Within ML-r2SCAN+rVV10, Hg2GaTe3Br (P21) is found to have an effective mass of electrons of 0.178 m0.

Within an ML model of a learned potential, amorphous Si0.54La0.33Al0.13O1.566N0.136 is found to have a mass density of 3.93 g/cm³.

Within ML-r²SCAN, a neutral oxygen vacancy defect in monoclinic Ba10In6SO22 (C2, monoclinic) (O-rich conditions) is found to have a formation energy of 2.63 eV.

the BaGe0.5Ti0.5O3/AgTaO3 interface, pseudomorphic on SrTiO3(001) was studied in an ML model of a dielectric-dependent hybrid + spin-orbit coupling (remark: this method failed a lab check), where its ΔE_v (first layer relative to the second layer) equals -0.51 eV.

an amorphous SiO2/HfO2 stack with an oxide layer whose cations are 75% thallium and 25% scandium was studied in ML-r²SCAN (remark: a learned potential made the glass; this method failed a lab check; the HfO2 is largely crystalline), where its ΔVt equals -1.001 V.

Within ML-r2SCAN+U, orthorhombic lanthanum tungsten oxide (La2W2O7) (Imma, orthorhombic) is found to have an estimated E_g of 1.02 eV.

Within ML-r2SCAN+rVV10, amorphous Zr59Bi20Ti21 oxide (remark: a learned potential made the glass) is found to have a Young's modulus (Y) of 112 GPa.

Within an ML model of the study of adsorption in HSE06+D4 (starting from r2SCAN's structures), the (211) cubic Ca-Ni-V compound Ca3Ni4V4 surface (I-43m, cubic) is found to have a ΔE_H* (HSE06+D4) of -1.17 eV.

trigonal Zr15Ge6C10 (P-3m1, trigonal) was studied in ML-r²SCAN, where its compression modulus equals 168 GPa.

orthorhombic zirconium molybdenum nitride (ZrMoN2) (Pnma, orthorhombic) was studied in ML-r2SCAN+rVV10, where its estimated E_g equals 0.00 eV.

the (10-11) hexagonal Au-Rh compound AuRh surface (P6_3/mmc, hexagonal) was studied in ML-r²SCAN, where its work function equals 5.10 eV.

GaAs/In0.25Al0.75As0.375P0.625 on GaSb(001) was studied in ML-HSE06 + spin-orbit coupling (remark: this method failed a lab check), where its ΔE_c (second layer relative to the first layer) equals 0.50 eV.

An oxygen interstitial in tetragonal Ca3SiO5 (I4/mcm, tetragonal) (optimal growth conditions for forming the defect) was studied in ML-r2SCAN with HSE06 band edges (remark: further charges may be stable), where its formation energy with the Fermi level at midgap equals 1.33 eV.

triclinic CaGa3ReThN6 (P1, triclinic) was studied in an ML model of an optimally tuned hybrid with spin-orbit coupling, where its estimated E_g equals 1.54 eV.

Within ML-r²SCAN, the (011) surface of V(ClO3)2·H2O (P21/c) is found to have an ionization energy of 7.11 eV.

Within an ML model of a learned potential, amorphous Al0.62La0.38O0.75N0.5 is found to have a mass density of 4.59 g/cm³.

Within ML-HSE06 on a learned potential's paths, oxygen vacancy hopping in tetragonal U2OS2 (P4/nmm, tetragonal) (ion charge: -2, path: the easiest) is found to have an E_m of 1.50 eV.

cubic La-Rh compound LaRh3 (Pm-3m, cubic) was studied in ML-PBEsol + spin-orbit coupling, where its bulk resistivity at room temperature equals 22.5 uOhm cm.

Cd/In site exchange in orthorhombic cadmium indium oxide (Cd4In2O7) (P2_12_12, orthorhombic) (charge: 0) was studied in ML-r²SCAN, where its formation energy of a close antisite pair equals 0.17 eV.

Within ML-r2SCAN+rVV10 with HSE06 band edges, Fm-3m CoSi2(110) on F-43m YNiBi(110) (remark: this method failed a lab check) is found to have a Schottky barrier to the conduction band of 0.12 eV.

Within ML-HSE06 + spin-orbit coupling, In0.9375Ga0.0625As/ZnTe on GaSb(110) (remark: this method failed a lab check) is found to have a ΔE_v (first layer relative to the second layer) of 0.14 eV.

a LaSn3 contact to 4H-SiC(000-1) was studied in ML-r2SCAN with HSE06 band edges (remark: this method failed a lab check), where its Schottky barrier to the conduction band equals 2.49 eV.

An oxygen vacancy defect in orthorhombic thorium oxide (ThO2) (Pbca, orthorhombic) was studied in ML-HSE06 (remark: further charges may be stable), where its (0/-1) defect level above the top of the valence band equals 5.43 eV.

Si0.78125Ge0.21875/InP on GaAs(001) was studied in ML-HSE06 + spin-orbit coupling (remark: this method failed a lab check), where its ΔE_c (second layer relative to the first layer) equals 0.29 eV.

Within ML-r²SCAN, monoclinic magnesium tantalum vanadium nitride (Mg6TaV2N9) (P2_1/c, monoclinic) is found to have a shear modulus of elasticity of 96 GPa.

Within ML-r²SCAN, the crystalline TaC/a-HfSiO4 interface (remark: a learned potential made the glass) is found to have an unrelaxed work of separation of 1.28 J m-2.

the (11-21) trigonal Ra3O2S surface (P3m1, trigonal) (from the bulk band edges) was studied in ML-HSE06, where its ionization energy equals 3.76 eV.

2L-InCl3 was studied in ML-r2SCAN+rVV10 (remark: this method failed a lab check), where its work of separation equals 0.170 J m-2.

the CaSnO3/BaSnO3 interface, pseudomorphic on PbZr0.5Sn0.5O3(001) was studied in an ML model of a dielectric-dependent hybrid + spin-orbit coupling (remark: this method failed a lab check), where its ΔE_v (first layer relative to the second layer) equals -0.10 eV.

Within an ML model of a learned potential, amorphous (Ta2O5)0.542(Al2O3)0.224(Sc2O3)0.103(SiO2)0.131 is found to have a mass density of 5.65 g/cm³.

triclinic SnGeTe4 (P-1, triclinic) was studied in ML-HSE06+D3, where its estimated E_g equals 0.45 eV.

A lithium atom occupying a beryllium lattice site in trigonal MnBeSeS (P3m1, trigonal) (optimal growth conditions for forming the defect) was studied in ML-r2SCAN with HSE06 band edges (remark: further charges may be stable), where its formation energy with the Fermi level at midgap equals -0.33 eV.